Machine-learning estimates, not calculations

1. 4H-SiC (P63mc), nearest-neighbour pair of the Cl_i defect and the N_i defect: estimated HSE06 (remark: shallow levels aren't counted) ε(0/-2) referenced to the valence band edge 3.13 eV
2. zinc-blende GaAs (F-43m), single C atom replacing As next to a single Ni atom replacing Ga: ML-predicted HSE06 (remark: shallow levels aren't counted) E(-1/-2) − E_VBM 0.56 eV
3. o-HfO2 (Pca21), complex of titanium at a hafnium site and a Co_i interstitial: ML-HSE06 (remark: shallow levels aren't counted) energy of the +3/+2 transition above the valence band top 1.72 eV
4. α-CaF2, complex of one Cl atom in place of a host F atom and one Sb atom in place of a host Ca atom at nearest-neighbour separation: ML-estimated HSE06 (remark: shallow levels aren't counted) +2/+1 thermodynamic level (from VBM) 1.11 eV
5. α-Al2O3, Fe in place of one Al atom paired with Ti at an Al site: ML-HSE06 (remark: shallow levels aren't counted) +2/+1 ionization level above the VBM 0.69 eV
6. rutile GeO2, Cl_O substitution paired with Mo at a Ge site: surrogate HSE06 (remark: shallow levels aren't counted) thermodynamic charge transition level (+2/+1) from the valence band 2.34 eV
7. 2H-AlN, nearest-neighbour configuration of Ti at a site normally held by Al and a single Co interstitial: surrogate HSE06 (remark: shallow levels aren't counted) E(+1/0) − E_VBM 3.93 eV
8. MgO (Fm-3m), interstitial Fe atom in the first coordination shell of an interstitial Fe atom: ML-estimated HSE06 (remark: shallow levels aren't counted) +3/+2 charge-state transition energy above the VBM 2.3 eV
9. β-Ga2O3, iron replacing a gallium atom paired with an extra, interstitial nitrogen atom: ML-predicted HSE06 (remark: shallow levels aren't counted) ε(+1/0) above the valence band maximum 2.18 eV
10. zircon-type HfSiO4, Mo occupying one Si site adjacent to Y occupying one Hf site: estimated HSE06 (remark: shallow levels aren't counted) transition level above valence band (+1/0) 3.37 eV
11. rutile (TiO2), first-neighbour pair formed by one B atom in place of a host Ti atom and the Ge-on-Ti substitution: surrogate HSE06 (remark: shallow levels aren't counted) transition level for +1/0 relative to the VBM 0.46 eV
12. A-La2O3, single Ge atom replacing La directly beside a single Mn interstitial: surrogate HSE06 (remark: shallow levels aren't counted) ε(-1/-2) − E_V 4.13 eV
13. diamond cubic Si, Cr interstitial adjacent to a single Ni interstitial: ML-predicted HSE06 (remark: shallow levels aren't counted) transition level for +1/0 relative to the VBM 1.06 eV
14. 2H-MoS2 (P63/mmc), 1NN complex of the Sc_Mo substitutional defect with Mg substituting for Mo: ML-estimated HSE06 (remark: shallow levels aren't counted) transition level above valence band (0/-1) 0.02 eV
15. HfZrO4 (Pc), Y_Hf-Mn_i pair, an ordered alloy: ML-HSE06 (remark: shallow levels aren't counted) transition level above valence band (-2/-3) 5.52 eV
16. α-quartz SiO2, Sc occupying one Si site in the first coordination shell of one Se atom in place of a host O atom: estimated HSE06 (remark: shallow levels aren't counted) transition level above valence band (+1/0) 2.37 eV